TlBr2F [C2/m, No. 12]
functional: ML-r²SCAN+rVV10
heat of formation: -1.1 eV per atom

VRh3 on GaAs(110)
functional: ML-r2SCAN
interface energy: 0.5 J m-2

junction between Ga0.0625Al0.9375N and Ga0.8125In0.1875N on GaN(0001)
functional: ML-HSE06 + spin-orbit coupling
remark: this method failed a lab check
band offset CBM(In0.1875Ga0.8125N) − CBM(Al0.9375Ga0.0625N): -1.6 eV

Cu (111)/Cu (100) junction, coincidence cell 2
functional: ML-r²SCAN+rVV10
remark: this method failed a lab check
work per unit area to separate the interface into two free surfaces: 3.5 J m-2

amorphous Te62B31Ti7 oxide
functional: ML-r²SCAN+rVV10
remark: a learned potential made the glass
elastic modulus: 48 GPa

Sc7CoB28PtRh28 [Im-3m, No. 229]
functional: ML-r2SCAN
free-carrier plasma frequency: 2.5 eV

Be2SrIn2O6(001) surface [I4/mmm, No. 139], from the bulk band edges
functional: ML-HSE06
ionization potential: 5.4 eV

film of ZrPd3 on InGaAs2 (001)
functional: ML-r²SCAN with HSE06 band edges
remark: this method failed a lab check
ΦBn: 0.0 eV

YCuPt3 [I-4m2, No. 119]
functional: ML-r2SCAN
free-carrier plasma frequency: 4.0 eV

CaEu(OH)2Cl2 [P3m1], interstitial Cl
functional: ML-r²SCAN with HSE06 band edges
remark: further charges may be stable
(+1/0) thermodynamic transition level above the valence band edge: 0.7 eV

CoPtBr6 [R-3, No. 148]
functional: ML-r²SCAN+U
remark: without LO-TO splitting
ω_max(Γ): 237 cm^-1

amorphous Sb33As17Se50
functional: ML-r²SCAN+D3
remark: a learned potential made the glass
formation energy E_f: -0.1 eV per atom

Y4GaTeS2 [P2/m]
functional: ML-r2SCAN
free-carrier plasma frequency: 3.3 eV

Ca2RhPdZn [Imm2, No. 44]
functional: ML-r2SCAN
bulk modulus B: 76 GPa

Ti3Mn3BiAs2O18 [P1]
functional: ML-r²SCAN+U
me*: 3 m0

CaYZn3(151) surface [Cmcm, No. 63]
functional: ML-RPBE
RPBE-calculated oxygen adsorption energy ΔE_O*: -2.2 eV

Sc6GeTe5(510) surface [C2/m, No. 12]
functional: ML-r²SCAN+rVV10
E_vac − EF: 3.4 eV

Ag3Sn on Cd2SeTe(001)
functional: ML-r2SCAN
interface energy: 0.5 J m-2

Pu(HPO3)2 [P-3m1, No. 164]
functional: ML-r²SCAN+rVV10
me*: 19 m0

ordered AgGaSe0.5S1.5 [C2, No. 5], C_Se defect
functional: an ML model of the study of a defect (r²SCAN, against HSE06's band edges)
remark: further charges may be stable
defect formation enthalpy at mid-gap EF under the growth conditions most favourable to the defect: 3.7 eV

Cu3Au (111)/ZrO2 (111) (baddeleyite type) interface
functional: ML-r²SCAN+rVV10
remark: this method failed a lab check
reversible work per unit area to separate the interface into two free surfaces: 0.9 J m-2

Ag2NiMn2S6(20-1) surface [C2/m, No. 12]
functional: an ML model of the study of adsorption in HSE06+D4 (starting from r²SCAN+rVV10's structures)
energy of adsorption of oxygen from D4-corrected HSE06: 2.1 eV

RaNi8BiO9 [P-42m, No. 111]
functional: ML-r2SCAN
rigidity modulus: 33 GPa

amorphous Si63Y20Ta17 oxynitride with 30% N
functional: ML-HSE06
remark: a learned potential made the glass
predicted bandgap with tail states: 3.8 eV